Machine-learning estimates, not calculations

ML-predicted r2SCAN+rVV10 run on SrGa4(101)/hexagonal NbN(10-12) interface finished: W_sep = 3.2 J/m²
ML-predicted r2SCAN+rVV10 run on TaN(10-10) (P-62m)/Ir2P(110) interface finished: W_sep = 4.11 J/m²
ML-predicted r2SCAN+rVV10 run on Ti3O(10-11)/HfW2(110) interface finished: W_sep = 4.87 J/m²
ML-predicted r2SCAN+rVV10 run on Na(100)/BaMgF4(010) interface (remark: this method failed a lab check: work of separation) finished: W_sep = 0.41 J/m²
ML-predicted r2SCAN+rVV10 run on I41md TaP(103) on P63/mmc NiSb(10-10) finished: W_sep = 1.41 J/m²
ML-predicted r2SCAN+rVV10 run on Hf(0001)/LaOF(001) interface (remark: this method failed a lab check: work of separation) finished: W_sep = 1.61 J/m²
ML-predicted r2SCAN+rVV10 run on SrZn2P2(0001)/SrMg2Bi2(0001) interface finished: W_sep = 0.93 J/m²
ML-predicted r2SCAN+rVV10 run on Im-3m W(111) on Fm-3m ZrB12(100) finished: W_sep = 5.04 J/m²
ML-predicted r2SCAN+rVV10 run on LaNbO4(110)/Th3N4(0001) interface finished: W_sep = 1.31 J/m²
ML-predicted r2SCAN+rVV10 run on TaNi2(110)/MoC(10-11) interface finished: W_sep = 4.66 J/m²
ML-predicted r2SCAN+rVV10 run on Fd-3m HfMo2(111) on P63mc CdBr2(0001) (remark: this method failed a lab check: work of separation) finished: W_sep = 0.77 J/m²
ML-predicted r2SCAN+rVV10 run on fcc Co(110)/Ti3Se4(10-10) interface finished: W_sep = 2.32 J/m²
ML-predicted r2SCAN+rVV10 run on ThRh3(111)/Pd2Ge(11-21) interface finished: W_sep = 3.39 J/m²
ML-predicted r2SCAN+rVV10 run on CuAl(11-2)/PdP2O6(010) interface (remark: this method failed a lab check: work of separation) finished: W_sep = 1.23 J/m²
ML-predicted r2SCAN+rVV10 run on Y5Si3(10-10)/NbIr(101) interface finished: W_sep = 3.42 J/m²
ML-predicted r2SCAN+rVV10 run on In(101) on Ti-ended Ti2AlC(0001) (211 MAX structure) (remark: this method has passed no lab check, and failed one on pairs that react) finished: W_sep = 3.16 J/m²